These calculated values have been blurred a little, so none is exact

compound; space group; case; functional; remark; result
monoclinic hafnium oxide; -; S_O-W_Hf; approximate HSE06; a level of S_O–W_Hf may be missing; complex binding energy for S_O× + W_Hf•• -> (S_O–W_Hf)•• (energy cost of separating the pair) 0.06 eV
gallium nitride; -; Be_Ga-F_N; approximate HSE06; -; complex binding energy for Be_Ga′ + F_N•• -> (Be_Ga–F_N)• (energy cost of separating the pair) 2.29 eV
bixbyite In2O3; Ia-3; Zn on In's site next to Zr on In's site; approximate HSE06; -; complex binding energy for neutral pair from neutral constituents (energy cost of separating the pair) 2.36 eV
4H-SiC; P63mc; F on C's site next to Ga on Si's site; approximate HSE06; -; complex binding energy for n-type limit, E_F = E_c (energy cost of separating the pair) 0.97 eV
silicon; -; Sn_Si-F_i; approximate HSE06; -; complex binding energy for Sn_Si× + F_i• -> (Sn_Si–F_i)• (energy cost of separating the pair) -0.36 eV
aluminum nitride; -; Mg_Al-O_N; approximate HSE06; -; complex binding energy for n-type limit, E_F = E_c (energy cost of separating the pair) 0.04 eV
alpha-alumina; R-3c; Mg_Al-Ti_Al; approximate HSE06; -; complex binding energy for n-type limit, E_F = E_c (energy cost of separating the pair) -0.43 eV
monoclinic zirconia; -; Cl_O-N_O; approximate HSE06; -; complex binding energy for Cl_O× + N_O′ -> (Cl_O–N_O)′ (energy cost of separating the pair) 0.37 eV